Properties predicted by machine learning for known or invented materials:

Compound  Symmetry  Theory  V/N [Å³ per atom]
Zn3CdO4  Cmmm  ML-HSE06+D3  10.6
Mg3Sc6Cu2Ir  Cmmm  ML-r2SCAN meta-GGA  19.9
TaWO4  P-1  ML-HSE06 hybrid DFT  11.7
ZrBi2PbO6  P1, triclinic  ML-r2SCAN meta-GGA  16.0
BaLaSn  I4/mmm  ML-r2SCAN meta-GGA  40.2
Mn8CoNiIr6  P42/mcm, tetragonal  ML-r2SCAN meta-GGA  13.3
LaNiAuSn2  P4/nmm, tetragonal  ML-r2SCAN meta-GGA  22.1
Nb9As2S10  P-62m, hexagonal  ML-B3LYP  18.8
GdY17Ga6O36  Cm  ML-r2SCAN meta-GGA  13.4
Sc16Pb15HfO56  R-3m  ML-r2SCAN meta-GGA  12.6
La3Ga3Al2  Cmcm, orthorhombic  ML-r2SCAN meta-GGA  25.1
K4SrI2S6  C2, monoclinic  ML-HSE06 hybrid DFT  33.3
KYb4P3  R-3m, rhombohedral  ML-r2SCANh  27.3
Zr5Ni8Ga3  Pm-3m  ML-DFT (PBEsol)  14.3
Fe2Ag6Mo3F24  P-3  ML-r2SCAN+U  13.7
La2NiSn  Pnma, orthorhombic  ML-r2SCAN meta-GGA  28.0